Estimates, from a fitted model

Columns: ML-estimated band gap [eV]; ML-estimated Debye temperature [K]; ML-estimated atomic volume [Å³ per atom]; ML-estimated heat conductivity [W/m·K]
Dy3Al0.5SiS6.9Se0.1, 2.55 310 20.8 1.02
Ge4PbTe3, 0.46 180 27.2 0.90
Ba2ZnP2O8 [C2/m], 6.19 360 14.78 1.75
Cs2SeI6 [Fm-3m], 1.28 100 42.5 0.422
BaCsSF, 4.40 190 29.7 1.02
Pb0.89Sr0.11S, 0.98 200 26.3 0.88
Ti0.9Nb0.1O2 [I4_1/amd], 3.13 600 11.25 5.5
LaMn0.95Ca0.05PO, 0.99 300 17.89 3.77
AgYS2 [R-3m], 2.66 240 22.4 1.36
Hg6As4PbCl6, 1.97 150 25.7 0.476
Na2O3, 2.14 400 12.95 3.00
MoTiSrO6, 3.08 410 13.41 2.68
Sn2K6S7, 2.90 200 30.2 1.22
CsSmGe0.8Sn0.2Se4, 2.15 160 31.4 0.67
GdZnSbO, 1.04 240 19.92 2.38
CdZnGe2P4, 1.95 380 21.2 10.4
ErSeBr, 3.06 170 29.9 2.49
Ba3La3ScP6O24, 7.14 430 13.65 2.35
Rb2SnBr5.62I0.38, 2.41 120 35.0 0.493
MgAl2S3.25Te0.75, 3.70 310 23.4 2.19
Fe0.1Co2.9O4 [Fd-3m], 1.44 520 9.45 10.2
Zr2Pt2Ga0.25In0.75P, 0.84 290 18.25 3.32
Pb0.45Ge0.55Se, 0.80 170 25.9 0.67
Cs2CaP4O12, 7.50 340 16.71 1.28